Surrogate-model predictions for real and hypothetical materials:

When a NbTe₄(110) [P4/mcc]/Ag₂ZnSiO₄(010) [Pc] junction is calculated with ML-r2SCAN+rVV10 (remark: this method failed a lab check), the separation work is 0.70 J/m².
When a SrGeO₃(101̄) [C2/c]/LaAlO₃(011̄2) [R3̄c] junction, coincidence cell 3 is calculated with ML-r2SCAN+rVV10 (remark: this method failed a lab check), the separation work is 1.44 J/m².
When Imm2 Cu2SnTe3(010) on Cmc21 Sr2Nb2O7(010) is calculated with ML-r2SCAN+rVV10 (remark: this method failed a lab check), the separation work is 0.32 J/m².
When Im-3m Li(100) on Cmcm NiB(110), fit 3 is calculated with ML-r2SCAN+rVV10 (remark: this method failed a lab check), the separation work is 2.52 J/m².
We ran ML-r2SCAN+rVV10 on a Cu₂CdSnTe₄(001) [I4̄2m]/ScN(100) [Fm3̄m] junction (remark: this method failed a lab check) and found that its separation work is 0.69 J/m².
We ran ML-r2SCAN+rVV10 on a SrPd₅(101̄0) [P6/mmm]/RbHoSe₂(101̄4) [R3̄m] junction (remark: this method failed a lab check) and found that its separation work is 1.43 J/m².
We ran ML-r2SCAN+rVV10 on a ZrO₂(111̄) [P2₁/c]/BaMg₂Sb₂(0001) [P3̄m1] junction (remark: this method failed a lab check) and found that its separation work is 0.88 J/m².
We ran ML-r2SCAN+rVV10 on a SrHfO₃(010) [Pnma]/NbN(100) [Fm3̄m] junction (remark: this method failed a lab check) and found that its separation work is 2.21 J/m².
When a Sn(101) [I4₁/amd]/TiH₂(101) [I4/mmm] junction is calculated with ML-r2SCAN+rVV10 (remark: this method failed a lab check), the separation work is 1.37 J/m².
We ran ML-r2SCAN+rVV10 on a HfS₂(0001) [P3̄m1]/AlNbO₄(110) [C2/m] junction (remark: this method failed a lab check) and found that its separation work is 0.33 J/m².
We ran ML-r2SCAN+rVV10 on a La(0001) [P6₃/mmc]/Mg₂NF(001) [I4₁/amd] junction (remark: this method failed a lab check) and found that its separation work is 1.08 J/m².
We ran ML-r2SCAN+rVV10 on C2/c PrNbO4(22-1) on Pnma Ba3GeO(010) (remark: this method failed a lab check) and found that its separation work is 1.15 J/m².